ML-r2SCAN meta-GGA gives LaCuAl (Imma) a maximum ρλ over the transport axes of 17.4 ×10⁻¹⁶ Ω m².

ML-r2SCAN meta-GGA gives Sm3Ir4Zn4 (Immm) a maximum ρλ over the transport axes of 31.6 ×10⁻¹⁶ Ω m².

ML-r2SCAN meta-GGA predicts that Ba2Y6Hf2Bi3Rh2 (Cmcm) has a maximum ρλ over the transport axes of 120 ×10⁻¹⁶ Ω m².

ML-r2SCAN meta-GGA predicts that YZn8Ni7Ag6Rh (I-4m2) has a maximum ρλ over the transport axes of 19.0 ×10⁻¹⁶ Ω m².

ML-r2SCAN+rVV10 predicts that Ba2YTe3 (Cmcm) has a maximum ρλ over the transport axes of 186 ×10⁻¹⁶ Ω m².

ML-r2SCAN meta-GGA predicts that LaAgAu (P4/nmm) has a maximum ρλ over the transport axes of 18.8 ×10⁻¹⁶ Ω m².

ML-r2SCAN meta-GGA gives Mg3TiZn4Ru2 (Pmmm) a maximum ρλ over the transport axes of 25.8 ×10⁻¹⁶ Ω m².

ML-r2SCAN+rVV10 predicts that BaGe6Pt6Au4 (R-3m) has a maximum ρλ over the transport axes of 58 ×10⁻¹⁶ Ω m².

ML-r2SCAN meta-GGA gives Zn6InGa12 (Cm) a maximum ρλ over the transport axes of 16.4 ×10⁻¹⁶ Ω m².

ML-r2SCAN meta-GGA predicts that YNiP2Al4 (P4/mmm) has a maximum ρλ over the transport axes of 51 ×10⁻¹⁶ Ω m².

ML-r2SCAN meta-GGA predicts that Y4PdAg2 (R-3m) has a maximum ρλ over the transport axes of 23.0 ×10⁻¹⁶ Ω m².

ML-r2SCAN+rVV10 predicts that Sc4AsP2 (Aem2) has a maximum ρλ over the transport axes of 42.4 ×10⁻¹⁶ Ω m².

ML-r2SCAN meta-GGA predicts that Ta5V6In (Immm) has a maximum ρλ over the transport axes of 24.8 ×10⁻¹⁶ Ω m².

ML-r2SCAN meta-GGA predicts that La8RhAu5 (I-4) has a maximum ρλ over the transport axes of 37.3 ×10⁻¹⁶ Ω m².

ML-r2SCAN meta-GGA predicts that Pd8CuSb2 (Immm) has a maximum ρλ over the transport axes of 18.8 ×10⁻¹⁶ Ω m².

ML-r2SCAN meta-GGA gives CaMg4Si2 (P42/mnm) a maximum ρλ over the transport axes of 33.1 ×10⁻¹⁶ Ω m².